Values estimated by a neural network for possibly hypothetical materials (not simulated directly)

We ran ML-r²SCAN on V4B3N in Cmcm and found that its total magnetic moment per atom is 0.000 μ_B/atom.